Estimated by a model fitted to DFT

Task: estimate the surrogate HSE06 result for interstitial Cu next to interstitial Fe in monoclinic HfO2 (P21/c) (remark: shallow levels aren't counted).
Answer: (1+/1-) CTL above the VBM 4.77 eV

Q: What does estimated HSE06 give for a magnesium–silicon defect pair (Mg_Ge–Si_Ge) in α-quartz GeO2 (remark: shallow levels aren't counted)?
A: The (0/1-) CTL above the VBM is 2.57 eV.

Task: estimate the ML-HSE06 result for Mg on Si's site next to interstitial K in 4H-SiC (P63mc) (remark: shallow levels aren't counted).
Answer: (1+/0) CTL above the VBM 0.33 eV

Q: What does surrogate HSE06 give for a tungsten–yttrium defect pair (W_Al–Y_Al) in w-AlN (remark: shallow levels aren't counted)?
A: The (2+/1+) CTL above the VBM is 2.46 eV.

Q: What does estimated HSE06 give for C on In's site next to a vacancy of In in bixbyite In2O3 (Ia-3) (remark: shallow levels aren't counted)?
A: The (3+/2+) CTL above the VBM is 0.37 eV.

Task: estimate the ML-HSE06 result for a boron–niobium defect pair (B_Zr–Nb_Zr) in monoclinic ZrO2 (P2_1/c) (remark: shallow levels aren't counted).
Answer: (2+/1+) CTL above the VBM 0.57 eV

Q: What does ML-estimated HSE06 give for a cobalt–tin defect pair (Co_i–Sn_i) in rutile SnO2 (remark: shallow levels aren't counted)?
A: The (3+/2+) CTL above the VBM is 2.39 eV.

Task: estimate the ML-predicted HSE06 result for a lithium–rhenium defect pair (Li_Ga–Re_Ga) in wurtzite GaN (P6_3mc) (remark: shallow levels aren't counted).
Answer: (1+/0) CTL above the VBM 1.3 eV

Q: What does surrogate HSE06 give for a cadmium–iron defect pair (Cd_In–Fe_i) in ZnGaInO4 (P2/m) (an ordered alloy) (remark: shallow levels aren't counted)?
A: The (3+/2+) CTL above the VBM is 0.34 eV.

Q: What does estimated HSE06 give for a rhenium–tungsten defect pair (Re_Sr–W_Ti) in tetragonal TiSrO3 (remark: shallow levels aren't counted)?
A: The (5+/4+) CTL above the VBM is 1.75 eV.

Q: What does ML-predicted HSE06 give for a beryllium–vacancy defect pair (Be_Mg–V_O) in periclase (MgO) (remark: shallow levels aren't counted)?
A: The (2+/1+) CTL above the VBM is 3.03 eV.

Q: What does ML-estimated HSE06 give for a strontium–sodium defect pair (Sr_Hf–Na_i) in ZrHfO4 (Pc) (an ordered alloy) (remark: shallow levels aren't counted)?
A: The (1-/3-) CTL above the VBM is 5.45 eV.

Q: What does ML-estimated HSE06 give for a barium–chlorine defect pair (Ba_W–Cl_Se) in 2H-WSe2 (remark: shallow levels aren't counted)?
A: The (1+/0) CTL above the VBM is 0.24 eV.

Q: What does surrogate HSE06 give for an oxygen–manganese defect pair (O_N–Mn_i) in h-BN (remark: shallow levels aren't counted)?
A: The (3+/2+) CTL above the VBM is 0.69 eV.

Q: What does surrogate HSE06 give for a carbon–scandium defect pair (C_Al–Sc_Al) in corundum (Al2O3) (remark: shallow levels aren't counted)?
A: The (4-/5-) CTL above the VBM is 7.15 eV.

Task: estimate the estimated HSE06 result for an oxygen–potassium defect pair (O_C–K_i) in cubic diamond (C) (remark: shallow levels aren't counted).
Answer: (2+/1+) CTL above the VBM 0.56 eV